Machine-learning estimates, not calculations

According to estimated r2SCAN, Si(i)^+2 in rutile SnO2 has a diffusion barrier of 1.28 eV.
According to estimated HSE06, an empty N lattice site paired with the Si vacancy at nearest-neighbour distance in beta-Si3N4 (remark: shallow levels aren't counted) has a ε(+2/+1) − E_V of 0.53 eV.
At the surrogate HSE06 level, a F interstitial beside Se substituting for S in bulk 2H-WS2 shows a binding energy associated with Se_S(0) + F_i(-1) → Se_S–F_i(-1) of -0.06 eV.
According to estimated HSE06, the Ba-on-Hf substitution adjacent to substitutional Be on the Si site in hafnon, HfSiO4 has a binding energy (positive if they attract) (Ba_Hf(0) + Be_Si(-1) → Ba_Hf–Be_Si(-1)) of 1.79 eV.
At the estimated HSE06 level, F on N's site next to interstitial Li in wurtzite GaN [P63mc] shows a complex binding energy, F_N(+2) + Li_i(+1) → F_N–Li_i(+3) of -1.01 eV.
At the ML-predicted HSE06 level, the W_Ce-Zn_Ce pair in fluorite CeO2 shows a defect-pair binding energy for W_Ce(+2) + Zn_Ce(+1) → W_Ce–Zn_Ce(+3) of 0.42 eV.
According to estimated HSE06, a nearest-neighbor pair of substitutional Sc on the Al sublattice and an As_Al substitution in theta-Al2O3 [C2/m] has a binding energy, neutral complex from neutral partners of 0.14 eV.
At the ML-HSE06 level, Sn on the B sublattice with the Mg_B substitutional defect as its nearest neighbour in zinc-blende BAs shows an equilibrium binding energy at mid-gap of 0.29 eV.
At the estimated HSE06 level, the F interstitial and a single Ge atom replacing Al on neighbouring sites in zinc-blende AlAs (remark: shallow levels aren't counted) shows a ε(+2/0) − E_V of 0.15 eV.
At the ML-estimated HSE06 level, the Be_Mg substitutional defect in the first coordination shell of the O vacancy in rock-salt MgO shows a binding energy of the +2 complex of 0.99 eV.
At the ML-estimated HSE06 level, a substitutional selenium impurity adjacent to vanadium in an interstitial position in silicon-I (remark: shallow levels aren't counted) shows an ε(0/+) − E_v of 0.97 eV.
According to surrogate HSE06, K on Al's site next to Re on Al's site in wurtzite AlN [P63mc] has a binding energy evaluated at the conduction band's bottom of -0.64 eV.